# Predictions of a model fitted to DFT (not first-principles results)

formula & symmetry & case & method & remark & result \\
\hline
V4In2N & I41/amd & (101) surface & ML-DFT (r2SCAN) & - & WF 4.15 eV \\
BiSbH13C16O2F & P-1 & - & ML-r²SCAN+rVV10 & - & ΔHf -0.16 eV atom⁻¹ \\
M-NdNbO4(22-1) grown on tetragonal SrAu2O4(100) & - & - & ML-r²SCAN+rVV10 & this method failed a lab check & work of separation (WoS) 2.03 J m-2 \\
VRh contact on Cd2SeTe(110) & - & - & ML-r²SCAN with HSE06 band edges & this method failed a lab check & n-type barrier height -0.19 eV \\
Mg2HfCu2Ag & P4/mmm & - & ML-DFT (r2SCAN) & - & room-temperature resistivity 13.1 uOhm cm \\
melt-quenched amorphous tellurium zirconium oxynitride (Zr/(Te+Zr) = 0.46, N/(N+O) = 0.23) & - & - & ML-r²SCAN with HSE06's shift & a learned potential made the glass; this method failed a lab check & predicted band gap energy by the Tauc method 3.10 eV \\
Lu4Nb5Mo3Sb6C6 & Cm & (133) surface plane & ML-DFT (PBEsol) & - & surface energy per unit area 1.44 J m-2 \\
ZrIr3 contact on 6H-SiC(0001) & - & - & ML-r²SCAN with HSE06 band edges & this method failed a lab check & n-type barrier height 1.22 eV \\
melt-quenched amorphous Sc0.77Si0.14Sr0.09O1.53 & - & - & ML-DFT (r2SCAN) & a learned potential made the glass & predicted bandgap energy with band tails included 4.12 eV \\
CaSb2F12 & P-1 & F vacancy diffusion, ion charge: -1, path: the easiest & ML-r²SCAN+rVV10 on a learned potential's paths & - & diffusion barrier 0.44 eV \\
a-Ta0.7B0.3O2.2/ML MoS2 heterojunction & - & - & ML-r²SCAN with hybrid band edges & a learned potential made the glass; this method failed a lab check & band offset CBM(Ta0.7B0.3O2.2) − CBM(MoS2) 1.20 eV \\
Nb2PSe10 & P2_12_12 & P monovacancy, in the growth that favours it most & ML-r²SCAN+rVV10 with HSE06 band edges & further charges may be stable & formation energy for EF in the middle of the band gap 1.56 eV \\
ScZrMnCo3 & R3m & (01-18) surface plane & ML-DFT (r2SCAN) & - & WF 3.79 eV \\
Ca16BiMn7O31F & P1 & - & ML-PBE0 & - & ΔHf -2.58 eV atom⁻¹ \\
Cs15U3Be8Te2Se21 & C2/m & - & ML-r²SCAN+rVV10 & - & predicted VBM–CBM gap 0.92 eV \\
Pb2MgSe3 & Pc & (11-3) surface, from the bulk band edges & ML-DFT (r2SCAN) & - & ionization potential (IP) 5.17 eV \\